Surrogate-model predictions

compound	symmetry	case	theory	result
tetragonal strontium titanate	-	Ga-on-Sr substitution neighboring a Re-on-Sr substitution	surrogate HSE06	binding energy (Ga_{Sr}¹⁺ + Re_{Sr}²⁺ ⇌ (Ga_{Sr}–Re_{Sr})³⁺, energy cost of separating the pair) 0.13 eV
BN	F-43m	Na on B's site next to S on N's site	estimated HSE06	binding energy (Na_{B}⁰ + S_{N}¹⁺ ⇌ (Na_{B}–S_{N})¹⁺, energy cost of separating the pair) 1.32 eV
zinc-blende SiGe	F-43m	Co-on-Ge substitution neighboring a native Si interstitial, alloy with ordered site occupancy	estimated HSE06	binding energy (Co_{Ge}⁰ + Si_{i}⁰ ⇌ (Co_{Ge}–Si_{i})⁰, energy cost of separating the pair) 1.44 eV
m-hafnium oxide	-	Ba-on-Hf substitution neighboring a Hf monovacancy	ML-HSE06	binding energy (Ba_{Hf}⁰ + V_{Hf}⁰ ⇌ (Ba_{Hf}–V_{Hf})⁰, energy cost of separating the pair) 2.66 eV